# Output of a DFT surrogate for real and hypothetical materials (not simulated directly)

Se (P3121), (10-10) surface / ML-r²SCAN+rVV10 / predicted gap at face 1.04 eV
PbMn3O(AsO4)3 (P2_1/m, #11) / ML-r²SCAN+U / elastic constant (C11) 130 GPa
Ba2Ca2Cl6O (P1, #1) / ML-r²SCAN+SOC / r2SCAN gap with the coupling 5.40 eV
ordered Mg0.125Cd0.875Ta2O6 (P4_2/mnm, #136) / ML-DFT-r2SCAN / electron mass (along c) 1.01 m_e